Machine-learning estimates

[ML-r²SCAN] Sr₂Li₄CaNd₄HfCo₄ in Pmm2: average sound speed v_avg = 1.9 km/s
[ML-r²SCAN] Ba₂Zr₂CoHg₂O₁₀ in I4₁md: phonon contribution to the Helmholtz free energy (T = 100 K) = 48 meV atom⁻¹
[ML-r²SCAN] FeZrP₂ in R3m: energy by which FM order is favored over the best competing order = -41 meV per magnetic atom
[ML-r2SCAN+rVV10] Rb₃Lu₃ZrS₈ in R3̄m: c-axis electron effective mass = 1.3 m0
[ML-r2SCAN+rVV10] BaSe₃(100) on a CuAu(110) substrate, coincidence cell 3: minimum distance across the interface d_min = 2.4 Å
[ML-r²SCAN] Rb₃PdIn₃O₈ in Pmmn: Debye characteristic temperature from the first moment of the phonon spectrum = 546 K
[ML-r²SCAN] La₄Cu₂SnSbPd₈ in Cm: optical reflectivity R at 633 nm = 48 %
[ML-r²SCAN] Zr₂Ti₂Ga₃AgAu₅ in Cmmm: phonon contribution to the Helmholtz free energy (T = 298 K) = -42 meV atom⁻¹
[ML-r2SCAN+rVV10] Pt(100) on a SrPo(100) substrate: interface dipole barrier = 2.5 eV
[ML-r2SCAN shifted to the HSE06 gap] Cs₂In₂NpO₆ in C2/m: Abbe number V_d = 28
[ML-r²SCAN] Ca₁₆Ag₅Sn₁₂Ge in Fm3̄m: interband contribution to ε_2 at 2 eV = 17
[ML-r²SCAN] K₂Ru(NO)(NO₂)₂Cl₃ in P2₁/m: ρ = 2.6 g/cm3